Properties predicted by machine learning.

ML-r2SCAN run on Ca6ZrS8 [Fm-3m], temperature: 300 finished: direction-averaged phonon thermal conductivity of the isotopically pure crystal at room temperature from the Boltzmann transport equation with r2SCAN = 6 W m⁻¹ K⁻¹
ML-r2SCAN+rVV10 run on ZnIn4Sb4Se [R3m, no. 160], at 300 K finished: lattice thermal conductivity κl in the absence of isotopic disorder = 6 W m⁻¹ K⁻¹
ML-r2SCAN run on C2ON2 [Cmc2_1, no. 36], at 300 K finished: lattice thermal conductivity κl in the absence of isotopic disorder = 60 W m⁻¹ K⁻¹
ML-r2SCAN+rVV10 run on MgCdBr4 [R-3m, no. 166], temperature: 300 finished: direction-averaged phonon thermal conductivity of the isotopically pure crystal at room temperature from the Boltzmann transport equation with r2SCAN = 2.3 W m⁻¹ K⁻¹
ML-r2SCAN run on PdSeS [P21/c], temperature: 300 finished: direction-averaged phonon thermal conductivity of the isotopically pure crystal at room temperature from the Boltzmann transport equation with r2SCAN = 14 W m⁻¹ K⁻¹
ML-r2SCAN+rVV10 run on LiAuIn2Se4 [I-4, no. 82] finished: direction-averaged phonon thermal conductivity of the isotopically pure crystal at room temperature from the Boltzmann transport equation with r2SCAN = 0.5 W m⁻¹ K⁻¹
ML-r2SCAN run on AgCd2BiSe4 [I-42m, no. 121], at 300 K finished: lattice thermal conductivity κl in the absence of isotopic disorder = 0.7 W m⁻¹ K⁻¹
ML-r2SCAN run on InKPbSnBi2 [P212121], temperature: 300 finished: direction-averaged phonon thermal conductivity of the isotopically pure crystal at room temperature from the Boltzmann transport equation with r2SCAN = 0.4 W m⁻¹ K⁻¹